A fitted model's guesses

Q: What does ML-r2SCAN with HSE06's shift give for Zr0.88Ba0.12O0.88N0.67 glass (remark: a learned potential made the glass; this method failed a lab check)?
A: The predicted Eg (Tauc) is 3.11 eV.

Task: estimate the ML-r2SCAN with HSE06's shift result for amorphous As47Hf28Ba25 oxide (remark: a learned potential made the glass; this method failed a lab check).
Answer: predicted Eg (Tauc) 5.10 eV

Task: estimate the ML-r2SCAN with HSE06's shift result for Al0.5Hf0.35Si0.15O1.43N0.21 glass (remark: a learned potential made the glass; this method failed a lab check).
Answer: predicted Eg (Tauc) 4.85 eV

Task: estimate the ML-r2SCAN with HSE06's shift result for Lu2O3-SiO2 glass (42.5 mol% SiO2, balance Lu2O3) (remark: a learned potential made the glass; this method failed a lab check).
Answer: predicted Eg (Tauc) 5.56 eV

Task: estimate the ML-r2SCAN with HSE06's shift result for Ga2O3-GeO2-In2O3-ZrO2 glass (42.7 mol% GeO2, 4.6 mol% ZrO2 and 3.1 mol% In2O3, balance Ga2O3) (remark: a learned potential made the glass; this method failed a lab check).
Answer: predicted Eg (Tauc) 3.59 eV

Q: What does ML-r2SCAN with HSE06's shift give for Te57Ti31Se12 glass (remark: a learned potential made the glass; this method failed a lab check)?
A: The predicted Eg (Tauc) is 1.13 eV.

Q: What does ML-r2SCAN with HSE06's shift give for Se54Te34Ge12 glass (remark: a learned potential made the glass; this method failed a lab check)?
A: The predicted Eg (Tauc) is 1.01 eV.

Q: What does ML-r2SCAN with HSE06's shift give for Te54Se39Sb7 glass (remark: a learned potential made the glass; this method failed a lab check)?
A: The predicted Eg (Tauc) is 0.65 eV.